* YSn2TaN4 (P3m1): ML-r2SCAN+rVV10 N(EF) 0.139 per eV per atom
* Mn4NiPd3 (P4/mmm): ML-DFT (r2SCAN) N(EF) 0.252 per eV per atom
* V2O9Rh (P4/mmm): ML-DFT (r2SCAN) N(EF) 0.238 per eV per atom
* Ca2InGe (P4/mmm): ML-DFT (r2SCAN) N(EF) 0.390 per eV per atom
* Sc7Rh2S2 (Imm2): ML-DFT (r2SCAN) N(EF) 0.626 per eV per atom
* Mo4Co3Si5 (Amm2): ML-DFT (r2SCAN) N(EF) 0.603 per eV per atom
* NbIr6Al (P4/mmm): ML-DFT (r2SCAN) N(EF) 0.551 per eV per atom
* La3Ir2O7 (Fmmm): ML-r2SCAN+U N(EF) 0.219 per eV per atom
* Sc2Co3Al (P-3m1): ML-DFT (r2SCAN) N(EF) 0.299 per eV per atom
* W3CrB2 (Fmm2): ML-DFT (r2SCAN) N(EF) 0.573 per eV per atom
* Ti2IrPd (P4/mmm): ML-DFT (r2SCAN) N(EF) 0.78 per eV per atom
* ZrIrP (Pnma): ML-DFT (r2SCAN) N(EF) 0.107 per eV per atom
* Y3Ni8Rh (R3m): ML-DFT (r2SCAN) N(EF) 0.79 per eV per atom
* Sr6IrSe2I3 (C2/m): ML-r2SCAN+rVV10 N(EF) 0.300 per eV per atom
* MgNi4Be3 (P4/mmm): ML-DFT (r2SCAN) N(EF) 0.260 per eV per atom
* CuNiAsS2 (Cmc21): ML-DFT (r2SCAN) N(EF) 0.364 per eV per atom